Rough figures, taken from calculations and perturbed at random

| formula | space group | case | functional | remark | result |
|---|---|---|---|---|---|
| 3C-carborundum | F-43m | migration of the phosphorus interstitial, singly positive, unpaired electrons: 2 | approximate DFT (r2SCAN) | If the spin changes on the way, to 0 unpaired electrons, the barrier in HSE06 could be as low as 2.20 eV | three-dimensional migration energy 2.23 eV |
| monoclinic ZrO2 | P21/c | Cl on O's site next to F on O's site | approximate hybrid DFT (HSE06) | - | E(0/2−) - E_VBM 5.25 eV |
| rhombohedral lanthanum aluminium oxide | R-3c | oxygen-vacancy-assisted migration of oxygen-site chlorine, singly positive | approximate hybrid DFT (HSE06) | The final single points moved r2SCAN's barrier by +0.20 eV, so it depends on the k-points, or on which electronic state a run finds | energy barrier for migration in at least the [1 1 0] direction 3.33 eV |
| monoclinic HfO2 | P21/c | Lu on Hf's site next to Ti on Hf's site | approximate hybrid DFT (HSE06) | - | E(−/2−) - E_VBM 4.24 eV |
| α-quartz silicon(IV) oxide | P3_221 | substitutional hafnium impurity at the silicon site (Hf_Si) | approximate hybrid DFT (HSE06) | at or just beyond a band edge in HSE06 | E(0/−) - E_VBM 8.05 eV |
| alpha-aluminum(III) oxide | - | vacancy–magnesium complex (V_Al–Mg_Al) | approximate hybrid DFT (HSE06) | Mg_Al–v_Al can rearrange into a lower defect | E(2−/3−) - E_VBM 1.77 eV |
| hexagonal gallium mononitride | - | nitrogen–phosphorus complex (N_i–P_N) | approximate hybrid DFT (HSE06) | - | Eb (Fermi energy at mid-gap, > 0 is attractive) -0.44 eV |
| monoclinic gallium sesquioxide | - | nitrogen–fluorine complex (N_O–F_O) | approximate hybrid DFT (HSE06) | - | Eb ((F_O-N_O) (q = +1) formed from F_O (q = +1) + N_O (q = 0), > 0 is attractive) 0.2 eV |
| zinc-blende gallium monoarsenide | - | vacancy–silicon complex (V_As–Si_Ga) | approximate hybrid DFT (HSE06) | Si_Ga–v_As can rearrange into a lower defect | E(2+/0) - E_VBM 0.65 eV |
| diamond (carbon) | - | nitrogen–germanium complex (N_C–Ge_C) | approximate hybrid DFT (HSE06) | - | Eb (neutral defects, > 0 is attractive) 1.31 eV |
| wurtzite aluminium nitride | P6_3mc | vacancy–oxygen complex (V_N–O_N) | approximate hybrid DFT (HSE06) | - | E(+/0) - E_VBM 3.67 eV |
| beta-trisilicon tetranitride | - | oxygen–silicon complex (O_i–Si_N) | approximate hybrid DFT (HSE06) | Si_N–O_i can rearrange into a lower defect; the host may rearrange around O_i(-2) | Eb ((Si_N-O_i) (q = -1) formed from Si_N (q = +1) + O_i (q = -2), > 0 is attractive) 2.85 eV |